Properties predicted by machine learning for known or invented materials (not calculations)

Compound; Symmetry; System; Method; Remark; Result
Ge4SeS; Cmc21; -; ML-r²SCAN; -; estimated band gap 0.4 eV
HfIn4La5; No. 123; -; ML-r²SCAN; -; estimated band gap 0.0 eV
Ag(001) on top of Ti-terminated Ti5Si3(0001) (Mn5Si3 type); -; -; ML-r2SCAN+rVV10; this method failed a lab check; work of separation 2.4 J/m²
amorphous La60Ti35Zr5 oxide; -; -; ML-r²SCAN; a learned potential made the glass; static dielectric constant 24
CdS(110) [F-43m] deposited on CrN(100) [Fm-3m]; -; -; ML-r2SCAN+rVV10 with HSE06 band edges; -; valence offset (film less substrate) -1.0 eV
Cl9InK2LiTc; No. 225; -; ML-r2SCAN+rVV10; -; hole mass 6 m_e
BiHoPd; No. 216; point defect In_Bi; ML-HSE; "further charges may be stable; 4f levels left out"; transition level above valence band (0/-1) 0.0 eV
Ba4PdPt; No. 12; Ba_i migration, path: the easiest; ML-r2SCAN on a learned potential's paths; -; migration barrier 0.4 eV
Hf4GeN3; P63/mmc; (10-12) surface; ML-r2SCAN+rVV10; -; work function 3.5 eV
HfRhRuSc; No. 99; -; ML-r²SCAN; -; shear modulus 82 GPa
SY2; No. 129; -; ML-r2SCAN+rVV10; -; estimated band gap 0.0 eV
crystalline Ti3ScN4 on top of ZrO2, with 4.5 interfacial O atoms per nm²; -; -; ML-r²SCAN; a learned potential made the glass; unrelaxed work of separation 5.0 J/m²
crystalline Pt3Tc on top of ZrO2, with 7 interfacial O atoms per nm²; -; -; ML-r²SCAN; "a learned potential made the glass; this method failed a lab check"; effective work function 5.9 eV
diyttrium triselenide (Y2Se3); No. 62; (100) surface plane; an ML model of the study of adsorption in HSE06 (starting from r2SCAN's structures); -; adsorption energy of OH by HSE06 0.5 eV
La4Pt2Zn3; No. 10; (001) surface plane; ML-r²SCAN; -; work function 3.0 eV
crystalline HfTa on top of HfO2, with 7 interfacial O atoms per nm²; -; -; ML-r²SCAN; "a learned potential made the glass; this method failed a lab check"; effective work function 3.6 eV
Sb(0001) on top of Ta2B(101) (CuAl2 type); -; -; ML-r2SCAN+rVV10; this method failed a lab check; work of separation 2.3 J/m²
crystalline Nb3HfN4 on top of HfO2; -; -; ML-r²SCAN; a learned potential made the glass; unrelaxed work of separation 2.0 J/m²
Co6Ir9Nb4Ni3Re2; No. 187; Nb vacancy migration, path: the easiest; ML-r2SCAN on a learned potential's paths; -; migration barrier 2.4 eV
As6Li18O25; No. 1; -; ML-r2SCAN+rVV10; -; hole mass 17 m_e
B2CdO5Sr; No. 15; (001) surface plane, from the bulk band edges; ML-r²SCAN; -; ionization potential 5.8 eV
manganese monophosphide (MnP); No. 198; -; ML-r²SCAN; -; formation energy -0.5 eV/atom
GaSc6Te2; No. 189; (11-20) surface plane; ML-r2SCAN+rVV10; -; surface energy 1.1 J/m2
BaYBS4; P21/m; -; ML-r2SCANh; -; formation energy -1.8 eV/atom